Calculated results with some random noise added

With approximate r2SCAN, we obtain for interstitial Cl diffusion in rhombohedral LiTaO₃ (q = -1) (remark: In r2SCAN another form that isn't compact lies up to 0.3 eV below the one that the barrier counts from) a migration barrier in all three dimensions of 0.82 eV.
Calculations on migration of the Si_La–V_La pair in hexagonal La₂O₃ (q = -2) with approximate r2SCAN (remark: The lowest form's or the saddle's largest moves, in the smaller cell and then in HSE06, add up to over 0.8 Å, so HSE06's value is less sure) yield a migration barrier in the (0 0 1) plane of 2.04 eV.
With approximate r2SCAN, we obtain for migration of the Al_Cu–V_Cu pair in fcc Cu a migration barrier in all three dimensions of 0.97 eV.
With approximate r2SCAN, we obtain for interstitial Co diffusion in zinc-blende CdTe (q = +1, unpaired electrons: 2) (remark: The search reached its limit of time before it had tried every likely hop, so a lower path is likelier than usual) a migration barrier in all three dimensions of 0.4 eV.